Surrogate-model predictions

## monoclinic HfO2, C on the O sublattice and a single As atom replacing Hf side by side
ML-HSE06 results
remark: shallow levels aren't counted
energy of the +3/+1 transition above the valence band top: 2.89 eV